## CdZnAsI [Pna2_1], substitutional Li impurity at the Zn site (LiZn)
ML-r2SCAN+rVV10, against HSE06's band edges results
deepest defect level measured from the nearest band edge: 0.55 eV

## GaHf2TaO8 [Imm2], interstitial Li
ML-r2SCAN, against HSE06's band edges results
deepest defect level measured from the nearest band edge: 0.62 eV